These calculated values have been blurred a little, so none is exact.

Result for Mn substituting for Al or Ga at the Al₀.₂₅Ga₀.₇₅As/GaAs(001) interface (1.56×10¹⁴ atoms/cm²), approximate HSE06 hybrid DFT level, impurity transfer energy from bulk GaAs to bulk Al₀.₂₅Ga₀.₇₅As: about -0.02 eV.
Density functional theory with approximate HSE06 hybrid DFT puts the partitioning energy (bulk Ge minus bulk Si) for the Ge/Si(111) heterojunction with Na incorporated interstitially at the interface (1.95×10¹⁴ atoms/cm²) at -0.12 eV.
The approximate HSE06 hybrid DFT number for the partitioning energy (bulk Ge minus bulk Si) of Be substituting for Ge or Si at the Ge/Si(111) heterointerface (1.95×10¹⁴ atoms/cm²) is -1.44 eV.
Turning to beryllium substituted for germanium or silicon at the interface of Si₀.₇₅Ge₀.₂₅ grown on Si(001) (1.69×10¹⁴ atoms/cm²) (remark: the alloy is an ordered stand-in), the approximate r2SCAN meta-GGA partition energy ΔE_part (Si₀.₇₅Ge₀.₂₅ − Si) amounts to about -0.41 eV.
Using approximate HSE06 hybrid DFT, we find that the impurity transfer energy from bulk GaAs to bulk AlAs for P replacing As at the interface between AlAs and the GaAs(001) substrate (1.56×10¹⁴ atoms/cm²) is -0.17 eV.
With exchange and correlation described by approximate HSE06 hybrid DFT, the partition energy ΔE_part (Si₀.₅Ge₀.₅ − Si) for zinc substituted for germanium or silicon at the interface of Si₀.₅Ge₀.₅ grown on Si(111) (1.95×10¹⁴ atoms/cm²) (remark: the alloy is an ordered stand-in) is about -0.6 eV.
Within approximate r2SCAN meta-GGA, the partitioning energy (bulk Ge minus bulk Si) for Pb substituting for Ge or Si at the Ge/Si(110) heterointerface (1.59×10¹⁴ atoms/cm²) comes to about 0.0 eV.
In approximate HSE06 hybrid DFT, the impurity transfer energy from bulk GaAs to bulk In₀.₂₅Ga₀.₇₅As associated with B substituting for Ga or In at the In₀.₂₅Ga₀.₇₅As/GaAs(001) interface (1.56×10¹⁴ atoms/cm²) is about -0.1 eV.
Modelling Sn substituting for Al, Ga or In at the In₀.₅Al₀.₅As/In₀.₅Ga₀.₅As(001) interface (1.44×10¹⁴ atoms/cm²) with approximate r2SCAN meta-GGA, one finds that the impurity transfer energy from bulk In₀.₅Ga₀.₅As to bulk In₀.₅Al₀.₅As is about 0.14 eV.
When Na as an interstitial at the interface of GaP on Si(001) (1.69×10¹⁴ per cm²) is treated with approximate r2SCAN meta-GGA, the partition energy ΔE_part (GaP − Si) is about 0.1 eV.
We consider the F interstitial at the interface between Si₀.₅Ge₀.₅ and the Si(001) substrate (1.69×10¹⁴ atoms/cm²) (remark: the alloy is an ordered stand-in), for which the approximate HSE06 hybrid DFT partition energy ΔE_part (Si₀.₅Ge₀.₅ − Si) is 0.15 eV.
